Estimates from a network trained on simulations for known or invented materials (not first-principles results)

With ML-r²SCAN+rVV10, we obtain for BaLaS2F in P4/nmm an elastic tensor component C13 of 34 GPa.

Calculations on Sc6Mn2Nb4Si2C3N4 in I4/mmm, no. 139 with ML-DFT-r2SCAN yield an elastic tensor component C13 of 82 GPa.

Calculations on Fe2Co2IrPtAl2 in P-4m2, no. 115 with ML-DFT-r2SCAN yield an elastic tensor component C13 of 173 GPa.

With ML-r²SCAN+rVV10, we obtain for Mo26H36Cd2N2Se6 in P-1 an elastic tensor component C13 of 49 GPa.